ML-DFT (r2SCAN) predicts that Ca3Cr on amorphous Al2O3 (remark: a learned potential made the glass; this method failed a lab check) has an effective work function (EWF) of 3.32 eV.